Approximate values from a learned model for real and hypothetical materials (not calculations)

According to ML-r2SCAN+rVV10, InSe monolayer supported on Zn(0001) has an unrelaxed work of separation W_sep of 0.3 J m-2. According to ML-r2SCAN+rVV10, TiS₃ monolayer supported on Cu(110) has an unrelaxed work of separation W_sep of 1.5 J m-2. According to ML-r2SCAN+rVV10, WS₂ monolayer supported on ZrSiS has an unrelaxed work of separation W_sep of 0.3 J m-2. According to ML-r2SCAN+rVV10, Sb₂Te₃ monolayer supported on Ti(0001) has an unrelaxed work of separation W_sep of 4.0 J m-2. According to ML-r2SCAN+rVV10, MoTe₂ monolayer supported on CoSi₂(111) has an unrelaxed work of separation W_sep of 0.4 J m-2. According to ML-r2SCAN+rVV10, Bi₂Se₃ monolayer supported on NiSi₂(110) has an unrelaxed work of separation W_sep of 0.4 J m-2. At the ML-r2SCAN+rVV10 level, WSSe monolayer (Se side down) supported on Zr(0001) shows an unrelaxed work of separation W_sep of 1.7 J m-2. At the ML-r2SCAN+rVV10 level, Bi₂Se₃ monolayer supported on Cd(0001) shows an unrelaxed work of separation W_sep of 0.5 J m-2.